| Compound | Symmetry | Functional | Electron band mass [m_e] |
|---|---|---|---|
| NiV$_{3}$O$_{8}$ | R3 | ML-r²SCAN | 6.0 |
| BeMgMnWO$_{6}$ | F$\bar{4}$3m | ML-r2SCAN+U | 1.57 |
| Rb3NaO2 | Pmmn | ML-r2SCAN+rVV10 | 0.38 |
| LiYUSe4 | Imma | ML-r2SCAN+rVV10 | 4.0 |